ML-r²SCAN predicts that ZrSi on top of ZnO(0001) has an interfacial energy σ of -2.32 J m⁻².
ML-r²SCAN gives the (10-12) surface of LaBeSi (space group P63/mmc) a work function φ of 3.24 eV.
ML-r²SCAN predicts that LiBaAgSiTe$_{4}$(112) surface (space group I-4, no. 82) has a surface formation energy of 0.32 J m⁻².
ML-r²SCAN+rVV10 gives ZnAlSbO(010) surface (space group Pmn2$_{1}$, no. 31) an ionization potential (IP) of 4.80 eV.
ML-r²SCAN, quasi-harmonic to first order predicts that CaCu$_{2}$Ga (space group P2$_{1}$/c, no. 14) has an α$_{V}$/3 at 300 K (r2SCAN) of 16.1 10⁻⁶/K.
ML-r²SCAN gives Ta$_{11}$Nb$_{2}$VMo$_{5}$ (space group P4/mmm, no. 123) an enthalpy of formation of -0.11 eV/atom.
ML-r²SCAN+rVV10 predicts that GdSb$_{15}$Br$_{48}$(010) surface (space group Cm, no. 8) has a surface formation energy of 0.18 J m⁻².
ML-r²SCAN predicts that VNi$_{3}$ on top of CdSe(000-1) has an interfacial energy σ of 1.00 J m⁻².
ML-r²SCAN predicts that Rb$_{2}$Zr$_{2}$Mn$_{3}$S$_{8}$ (space group P2$_{1}$, no. 4) (remark: without LO-TO splitting) has a highest optical phonon frequency at Γ of 360 cm-1.
ML-r²SCAN+rVV10 gives a-Zr$_{22.3}$Ba$_{9.7}$Nb$_{3.9}$O$_{64.1}$ (remark: a learned potential made the glass) a material density of 5.26 g/cc.
ML-r²SCAN gives HfNiRhSn (space group F-43m) an incompressibility of 179 GPa.
ML-r²SCAN+rVV10 predicts that LiMg$_{2}$Si$_{4}$As$_{7}$(10-1) surface (space group P2$_{1}$, no. 4) has a surface formation energy of 0.78 J m⁻².
ML-r²SCAN gives a Be$_{3}$Ti gate on Al$_{2}$O$_{3}$, with 7 interfacial O atoms per nm² (remark: a learned potential made the glass; this method failed a lab check) an EWF of 3.90 eV.
ML-r²SCAN+rVV10 predicts that LuNi$_{3}$(111) surface (space group Pm-3m, no. 221) has a work function φ of 4.03 eV.
ML-r²SCAN predicts that KNa$_{2}$NpO$_{4}$ (space group Fmmm, no. 69) has a hole effective mass m$_{p}$* of 15.7 m₀.
ML-r²SCAN+rVV10 on a learned potential's paths predicts that Ba migration by the interstitial mechanism in BaLa3S4 (space group P63/mmc) (path: the easiest) has a diffusion barrier of 0.65 eV.
ML-r²SCAN+U gives NaBa4Pu3O12 (space group P1) an estimated band gap of 1.45 eV.
ML-r²SCAN gives LiW$_{3}$O$_{8}$(100) surface (space group P-1, no. 2) a surface formation energy of 0.89 J m⁻².
ML-r²SCAN with hybrid band edges predicts that amorphous B0.7Al0.3O1.5 on monolayer WSe2 (remark: a learned potential made the glass; this method failed a lab check) has a conduction band offset (insulator relative to the semiconductor) of 2.33 eV.
ML-HSE06 + SOC gives the Ga$_{0.625}$In$_{0.375}$As/InP$_{0.875}$As$_{0.125}$ heterojunction on a (001) InP substrate (remark: this method failed a lab check) a valence band offset of the first layer with respect to the second layer of 0.40 eV.
ML-r²SCAN on a learned potential's paths gives interstitial Al (Al$_{i}$) diffusion in BaAlGe (space group P4/nmm, no. 129) (path: the easiest) a diffusion barrier of 0.57 eV.
ML-r²SCAN gives Zr$_{3}$Sb$_{2}$As(001) surface (space group I-4m2, no. 119) a work function φ of 4.34 eV.
ML-r²SCAN predicts that a neutral La vacancy in Ba3SrLa4O10 (space group P-3m1) (La-rich) has an energy of formation of 11.63 eV.
ML-r²SCAN gives SrPrZn$_{2}$Ga$_{4}$Ge$_{2}$ (space group I4/mmm, no. 139) an intraband plasma frequency of 4.64 eV.